The ML-estimated elastic constant C11 of Ba$_2$NdO$_6$Ta, for what it's worth, is 227 GPa.